# A fitted model's guesses for possibly hypothetical materials

| Compound | Symmetry | Case | Method | Ionization potential [eV] |
|---|---|---|---|---|
| Ba2LaNbO6 | Pmmn | (001) surface | ML-r2SCAN+rVV10 | 4.16 |
| SrCa2O3 | Cmcm | (001) surface | ML-r²SCAN | 4.13 |
| MgSiN2 | #33 | (100) surface | ML-LDA | 4.99 |
| CdK4OS2 | #14 | (11-1) surface | ML-r²SCAN | 3.09 |
| Ga5CuS8 | #111 | (001) surface | ML-r2SCAN+rVV10 | 5.74 |
| C20H20N2O6 | #2 | (110) surface | ML-r²SCAN | 5.62 |
| LuLiRb2F6 | #225 | (110) surface | ML-r2SCAN+rVV10 | 8.03 |
| BeOsSi | #107 | (001) surface | ML-r²SCAN | 4.14 |
| TcLiO2F4 | #113 | (001) surface | ML-r2SCAN+rVV10 | 9.23 |
| Al2GaNa4Si3O12Br | #9 | (010) surface | ML-r²SCAN | 5.87 |
| CsH2PO4 | #33 | (110) surface | ML-r²SCAN | 6.19 |
| CuTlSe4 | #33 | (100) surface | ML-r2SCAN+rVV10 | 4.69 |
| Cd4Te2SeS | #7 | (201) surface | ML-r2SCAN+rVV10 | 5.78 |
| TeRuO4 | P21/m | (100) surface | ML-r2SCAN+rVV10 | 4.70 |
| LaY3Te6 | P21/m | (30-1) surface | ML-r²SCAN | 5.43 |
| TiHfBi2O7 | #76 | (120) surface | ML-r²SCAN | 6.02 |
| Ge11Se20F4 | #81 | (112) surface | ML-r2SCAN+rVV10 | 6.15 |
| Pd2Mn2O11 | #2 | (010) surface | ML-r2SCAN+U | 7.99 |
| TaLiO3 | #15 | (100) surface | ML-r²SCAN | 6.55 |
| Cd2Ba2As2O | #139 | (001) surface | ML-r²SCAN | 2.49 |
| PdIr3Se7Br3 | #127 | (100) surface | ML-r2SCAN+rVV10 | 5.80 |
| Sr2Ba6Sb3PF4 | #166 | (0001) surface | ML-r²SCAN | 2.51 |
| SrSb2S4 | #122 | (100) surface | ML-r²SCAN | 5.32 |
| InLi3SbAs | #38 | (102) surface | ML-r2SCAN+rVV10 | 4.00 |